Crystal	Functional	Remark	Result
melt-quenched amorphous Al0.65Si0.22Sr0.13O1.55	ML-r²SCAN	a learned potential made the glass	estimated band gap (tail states included) 4.24 eV
melt-quenched amorphous silicon aluminum titanium oxynitride (Al/(Si+Al+Ti) = 0.22, Ti/(Si+Al+Ti) = 0.05, N/(N+O) = 0.4)	ML-HSE	a learned potential made the glass	estimated band gap (tail states included) 3.38 eV
melt-quenched amorphous Si–Sb–S (20 at.% Si, 20 at.% Sb and 60 at.% S)	ML-r2SCAN+D3	a learned potential made the glass	estimated E_gap (excl. tail states) 2.22 eV
melt-quenched amorphous Si0.79Ta0.21O2.1	ML-HSE	a learned potential made the glass	estimated band gap (tail states included) 5.49 eV
melt-quenched amorphous Bi0.33Sb0.15Se0.52	ML-r2SCAN+D3	a learned potential made the glass	estimated E_gap (excl. tail states) 1.41 eV
amorphous Ga24S76	ML-HSE	a learned potential made the glass	estimated E_gap (excl. tail states) 2.38 eV
melt-quenched amorphous Si0.56Al0.38Ti0.06O1.81	ML-r²SCAN	a learned potential made the glass	estimated band gap (tail states included) 3.28 eV
melt-quenched amorphous As0.27Sb0.11Te0.62	ML-r2SCAN+D3	a learned potential made the glass	estimated E_gap (excl. tail states) 0.94 eV
amorphous Si61C22Y17 oxynitride with 17% N	ML-HSE	a learned potential made the glass	estimated band gap (tail states included) 4.67 eV
amorphous Si67Y22Ta11 oxide	ML-HSE	a learned potential made the glass	estimated band gap (tail states included) 5.44 eV
amorphous Si89Y11 oxynitride with 5% N	ML-r²SCAN	a learned potential made the glass	estimated band gap (tail states included) 4.27 eV
melt-quenched amorphous Sn–Te–Se (20 at.% Sn, 50 at.% Te and 30 at.% Se)	ML-r2SCAN+D3	a learned potential made the glass	estimated E_gap (excl. tail states) 1.03 eV
melt-quenched amorphous silicon tantalum yttrium oxynitride (Ta/(Si+Ta+Y) = 0.15, Y/(Si+Ta+Y) = 0.06, N/(N+O) = 0.25)	ML-r²SCAN	a learned potential made the glass	estimated band gap (tail states included) 2.69 eV
melt-quenched amorphous Ge0.1Si0.11As0.25Te0.5S0.04	ML-HSE	a learned potential made the glass	estimated E_gap (excl. tail states) 1.52 eV
melt-quenched amorphous Ge0.27Sb0.09Te0.26Se0.38	ML-HSE	a learned potential made the glass	estimated E_gap (excl. tail states) 1.66 eV
amorphous Sb17Ge3Te80	ML-r2SCAN+D3	a learned potential made the glass	estimated E_gap (excl. tail states) 0.85 eV